Estimated by a model fitted to DFT

With ML-HSE06, we obtain for the F–B complex (F_i–B_Hf) in monoclinic hafnium(IV) oxide (remark: shallow levels aren't counted) a transition level above valence band (0/-1) of 1.82 eV.